{"compound": "Mg6NiO8", "space_group": "Fm-3m", "system": "Co on Ni's site", "method": "ML-r2SCAN, against HSE06's band edges", "defect's deepest level, from the nearer band edge [eV]": 1.37}
{"compound": "Mn3Al2Ga4Te3S9", "space_group": "P-4", "system": "at 300 K", "method": "ML-r2SCAN meta-GGA", "frequency below which heat is carried (90%) [cm-1]": 69.0}